Machine-learning estimates for possibly hypothetical materials (not first-principles results).

compound; symmetry; case; functional; remark; (+/0) donor level below the conduction band [eV]
triclinic C6H5K2NaO7; #2; chlorine dopant on an oxygen site; ML-DFT-HSE06; further charges may be stable; 3.27
trigonal ScAlMoO6; #163; praseodymium dopant on a scandium site; ML-DFT-HSE06; "further charges may be stable; 4f levels left out"; 2.87
monoclinic Ag2CdGeTe3Se; #8; indium dopant on a cadmium site; ML-DFT-HSE06; further charges may be stable; 0.00
tetragonal SrMgSbF; #129; nitrogen dopant on an antimony site; ML-DD-RSH-CAM; further charges may be stable; 1.71